{"compound": "Ca3Ge6O9N4", "space_group": "P3", "method": "ML-DFT (r2SCAN)", "remark": "without LO-TO splitting", "highest phonon wavenumber at q = 0 (without LO–TO splitting) [cm^-1]": 929}
{"compound": "CdSiP2 (cadmium silicon phosphide)", "space_group": "I-42d, #122", "system": "substitutional Nd impurity at the Cd site (Nd_Cd), in the growth regime where the defect forms most readily", "method": "ML-r²SCAN with HSE06 band edges", "remark": "further charges may be stable", "defect formation enthalpy with the Fermi energy at midgap [eV]": 1.77}
{"compound": "69HfO2–27SiO2–4TeO2 glass (mol%)", "method": "ML-DFT (r2SCAN)", "remark": "a learned potential made the glass", "zero-frequency dielectric constant": 13.4}
{"compound": "Rh(111) on TiSi2(111) (C49 structure)", "method": "ML-r²SCAN+rVV10", "remark": "this method failed a lab check", "interfacial work of separation [J/m²]": 4.64}
{"compound": "junction between SiSn (Sn fraction 0.125) and SiGe (Ge fraction 0.65625), strained to Si0.75Ge0.25 (001)", "method": "ML-HSE06 with spin–orbit coupling", "remark": "this method failed a lab check", "VBM of Si0.875Sn0.125 relative to Si0.34375Ge0.65625 [eV]": -0.19}
{"compound": "CsK3Kr4F12", "space_group": "Cmmm", "method": "ML-DFT (r2SCAN)", "ΔEf [eV atom⁻¹]": -1.27}
{"compound": "La9MnAl7N6F33", "space_group": "Cmmm", "method": "ML-DFT (r2SCAN)", "estimated energy band gap [eV]": 1.12}
{"compound": "Ho2W3O12", "space_group": "R-3c, #167", "method": "ML-DFT (r2SCAN)", "mh* [m_0]": 9.4}
{"compound": "SnScTe2", "space_group": "P63/mmc", "method": "ML-hybrid DFT (HSE06)", "estimated energy band gap [eV]": 0.00}
{"compound": "TiSi2(010) [Cmcm]/BaO(100)", "method": "ML-r²SCAN+rVV10 with HSE06 band edges", "remark": "this method failed a lab check", "φBn [eV]": 0.22}
{"compound": "TiSiSnMo2O12", "space_group": "Cc", "method": "ML-r²SCAN+rVV10", "bulk modulus K [GPa]": 70}
{"compound": "amorphous Ti52Ca36Nb12", "method": "ML-DFT (r2SCAN)", "remark": "a learned potential made the glass; the modulus is about 15% above a fully relaxed glass's", "E-modulus [GPa]": 35.7}
{"compound": "Ga50Ge7Se38Si5 glass", "method": "ML-hybrid DFT (HSE06)", "remark": "a learned potential made the glass", "estimated Eg excluding tail states [eV]": 2.17}
{"compound": "Pd(001) on B-ended Ta2B(001) (CuAl2 structure)", "method": "ML-r²SCAN+rVV10", "remark": "this method failed a lab check", "interfacial work of separation [J/m²]": 4.90}
{"compound": "interface between La(001) and KCl(001) (rock salt type)", "method": "ML-r²SCAN+rVV10 with HSE06 band edges", "φBn [eV]": 1.15}
{"compound": "TiGe2(111)/rhombohedral CaTiO3(11-20)", "method": "ML-r²SCAN+rVV10 with HSE06 band edges", "remark": "this method failed a lab check", "φBn [eV]": 0.33}
{"compound": "Ge(100) covered by BaHfN2(001), fit 2", "method": "ML-r²SCAN+rVV10 with HSE06 band edges", "VBM of BaHfN2 relative to Ge [eV]": -1.32}
{"compound": "LiMg2TaV2O8", "space_group": "P21/m, #11", "method": "ML-r²SCAN+U+rVV10", "estimated energy band gap [eV]": 1.29}
{"compound": "CdIn4P4S", "space_group": "R3m, #160", "system": "S-on-P antisite (S_P)", "method": "ML-r²SCAN+rVV10 with HSE06 band edges", "remark": "further charges may be stable", "ε(+1/0) − Ev [eV]": 1.41}
{"compound": "Si channel with an a-Sc0.7Si0.3O1.65 dielectric", "method": "ML-r²SCAN with hybrid band edges", "remark": "a learned potential made the glass; this method failed a lab check", "CBM of Sc0.7Si0.3O1.65 relative to Si [eV]": 1.90}
{"compound": "Zr(0001)–monolayer BiOI interface", "method": "ML-r²SCAN+rVV10 with HSE06 band edges", "remark": "this method failed a lab check", "φBn [eV]": -0.71}
{"compound": "amorphous In33Zn28Fe29Ta10 oxide", "method": "ML-r²SCAN+rVV10", "remark": "a learned potential made the glass", "mass density (ρ) [g/cc]": 6.44}
{"compound": "(110) ordered Ge0.5Si0.5 surface", "space_group": "F-43m, #216", "system": "from the bulk band edges", "method": "ML-hybrid DFT (HSE06)", "ionization energy [eV]": 5.16}
{"compound": "C10H12O3", "space_group": "P-1, #2", "system": "substitutional N impurity at the O site (N_O)", "method": "ML-r²SCAN with HSE06 band edges", "remark": "further charges may be stable", "ε(0/-1) − Ev [eV]": 2.60}